Task: estimate the ML-r²SCAN+rVV10 result for Se-Te-Ge glass (34 at.% Te and 25 at.% Ge, balance Se) (remark: a learned potential made the glass).
Answer: Young's modulus 16.6 GPa

Task: estimate the ML-r²SCAN result for Ta-W glass (43 at.% W, balance Ta) (remark: a learned potential made the glass; the modulus is about 15% above a fully relaxed glass's).
Answer: Young's modulus 173 GPa

Q: What does ML-r²SCAN+rVV10 give for amorphous In36Sn32Ga21Hf11 oxide (remark: a learned potential made the glass)?
A: The Young's modulus is 121 GPa.

Task: estimate the ML-r²SCAN+rVV10 result for Sc-W-O glass (cation ratio Sc:W = 79:21) (remark: a learned potential made the glass).
Answer: Young's modulus 110 GPa

Q: What does ML-r²SCAN+rVV10 give for hafnium boron aluminum oxide glass (Hf0.43B0.36Al0.21O1.715) (remark: a learned potential made the glass)?
A: The Young's modulus is 115 GPa.

Q: What does ML-r²SCAN give for Ca-Zr-Pd-Ti glass (26 at.% Zr, 23 at.% Pd and 6 at.% Ti, balance Ca) (remark: a learned potential made the glass; the modulus is about 15% above a fully relaxed glass's)?
A: The Young's modulus is 32.0 GPa.

Q: What does ML-r²SCAN give for SiB1.5 glass (remark: a learned potential made the glass; the modulus is about 15% above a fully relaxed glass's)?
A: The Young's modulus is 140 GPa.

Task: estimate the ML-r²SCAN+rVV10 result for amorphous Ge41Y35Al24 oxynitride with 62% N (remark: a learned potential made the glass).
Answer: Young's modulus 130 GPa

Q: What does ML-r²SCAN give for Co-Ti-Ni glass (29 at.% Ti and 12 at.% Ni, balance Co) (remark: a learned potential made the glass; the modulus is about 15% above a fully relaxed glass's)?
A: The Young's modulus is 142 GPa.

Task: estimate the ML-r²SCAN+rVV10 result for amorphous Ge21Sb11Se68 (remark: a learned potential made the glass).
Answer: Young's modulus 15.2 GPa

Task: estimate the ML-r²SCAN+rVV10 result for tantalum silicon oxide glass (Ta0.63Si0.37O2.315) (remark: a learned potential made the glass).
Answer: Young's modulus 78 GPa

Q: What does ML-r²SCAN+rVV10 give for Si0.212B0.553N0.235:H glass (15 at.% H, 2.807 g/cc) (remark: a learned potential made the glass)?
A: The Young's modulus is 307 GPa.

Q: What does ML-r²SCAN+rVV10 give for indium silicon oxide glass (In0.69Si0.31O1.655) (remark: a learned potential made the glass)?
A: The Young's modulus is 93 GPa.

Q: What does ML-r²SCAN give for Mo-Ti-Ni glass (17 at.% Ti and 8 at.% Ni, balance Mo) (remark: a learned potential made the glass; the modulus is about 15% above a fully relaxed glass's)?
A: The Young's modulus is 146 GPa.

Q: What does ML-r²SCAN give for amorphous Fe70Ti16Co6Nb8 (remark: a learned potential made the glass; the modulus is about 15% above a fully relaxed glass's)?
A: The Young's modulus is 133 GPa.

Q: What does ML-r²SCAN+rVV10 give for Bi27.3Zr9.8B7.6O22.1N33.2 glass (remark: a learned potential made the glass)?
A: The Young's modulus is 60 GPa.

Task: estimate the ML-r²SCAN+rVV10 result for Hf-Y-O glass (cation ratio Hf:Y = 84:16) (remark: a learned potential made the glass).
Answer: Young's modulus 145 GPa

Task: estimate the ML-r²SCAN+rVV10 result for tellurium lanthanum germanium oxide glass (Te0.68La0.26Ge0.06O1.87) (remark: a learned potential made the glass).
Answer: Young's modulus 45.6 GPa

Q: What does ML-r²SCAN+rVV10 give for P-Te-Ir glass (18 at.% Te and 8 at.% Ir, balance P) (remark: a learned potential made the glass)?
A: The Young's modulus is 43.1 GPa.

Q: What does ML-r²SCAN+rVV10 give for Si-Ge glass (5 at.% Ge, balance Si) (remark: a learned potential made the glass)?
A: The Young's modulus is 99 GPa.

Q: What does ML-r²SCAN give for amorphous Si58Al35Ti7 (remark: a learned potential made the glass; the modulus is about 15% above a fully relaxed glass's)?
A: The Young's modulus is 103 GPa.

Q: What does ML-r²SCAN+rVV10 give for hafnium titanium magnesium oxide glass (Hf0.43Ti0.41Mg0.16O1.84) (remark: a learned potential made the glass)?
A: The Young's modulus is 134 GPa.

Task: estimate the ML-r²SCAN+rVV10 result for amorphous Hf52Ti31Si12La5 oxide (remark: a learned potential made the glass).
Answer: Young's modulus 124 GPa

Q: What does ML-r²SCAN+rVV10 give for bismuth tungsten magnesium oxide glass (Bi0.42W0.34Mg0.24O1.89) (remark: a learned potential made the glass)?
A: The Young's modulus is 49.9 GPa.